Rough figures, taken from calculations and perturbed at random

Mo migration by the interstitial mechanism in ZnS (F-43m) (zinc-blende, charge +3, unpaired electrons: 3) was studied in approximate r2SCAN, where its migration barrier (in all three dimensions) equals 1.04 eV.

Be migration by the interstitial mechanism in ZrO2 (P21/c) (monoclinic, charge +2) was studied in approximate HSE06, where its migration barrier (along [0 0 1]) equals 0.38 eV.

Migration of the C interstitial in bixbyite yttrium oxide (2- charge state) was studied in approximate HSE06, where its migration barrier (along [0 1 0]) equals 1.9 eV.

Zr migration by the interstitial mechanism in GeO2 (P42/mnm) (rutile, charge +4) was studied in approximate r2SCAN (remark: In r2SCAN a form with the displaced host atom further from the guest, or the host further rearranged, lies up to 0.6 eV below the lowest compact form), where its migration barrier (in all three dimensions) equals 2.13 eV.

Within approximate HSE06, Zn migration by the interstitial mechanism in Sc2O3 (Ia-3) (bixbyite, charge +2) is found to have a migration barrier (in all three dimensions) of 0.95 eV.

Within approximate r2SCAN, migration of the Sn interstitial in bulk 2H-molybdenum disulfide (neutral charge state, unpaired electrons: 2) (remark: r2SCAN's barrier changed by -0.24 eV from the smaller supercell to the larger, so it may not be converged in the cell's size; In r2SCAN, at the lowest form, 2.0 electrons are in levels that lie above the host's conduction edge or under 0.15 eV below it, so they may be the host's, and the defect may not hold this charge there; In r2SCAN, at the highest saddle, 1.0 electrons are in levels that lie above the host's conduction edge or under 0.15 eV below it, so they may be the host's, and the defect may not hold this charge there; If the spin changes on the way, to 0 unpaired electrons, the barrier in r2SCAN could be as low as 0.82 eV) is found to have a migration barrier (within the (0 0 1) plane) of 0.62 eV.

Diffusion of Sn-site Zr via Sn vacancies in rutile tin dioxide (4- charge state) was studied in approximate HSE06, where its migration barrier (in all three dimensions) equals 2.98 eV.

Migration of the C interstitial in ordered ferroelectric Hf0.5Zr0.5O2 (4+ charge state) was studied in approximate r2SCAN, where its migration barrier (along [1 0 0]) equals 1.12 eV.

Within approximate r2SCAN, P migration by the vacancy mechanism in SiC (P63mc) (4H, on Si's site, paired with a vacancy of Si, charge -2, unpaired electrons: 1) is found to have a migration barrier (within the (0 0 1) plane) of 3.19 eV.

Within approximate r2SCAN, S migration by the vacancy mechanism in LiTaO3 (R3c) (rhombohedral, on O's site, paired with a vacancy of O, charge +2) (remark: The lowest form's or the saddle's largest moves, in the smaller cell and then in HSE06, add up to over 0.8 Å, so HSE06's value is less sure) is found to have a migration barrier (within the (0 0 1) plane) of 1.43 eV.

Within approximate r2SCAN, migration of the Ca interstitial in rhombohedral yttrium oxyfluoride (2+ charge state) (remark: In r2SCAN the search met a form with two or more host atoms on other elements' sites, 2.2 eV under the path's top) is found to have a migration barrier (in all three dimensions) of 3.66 eV.